Compound; Method; Remark; Unrelaxed W_sep [J/m²]
a-HfO₂ with a Ta₃Os overlayer; ML-r2SCAN meta-GGA; a learned potential made the glass; 3.47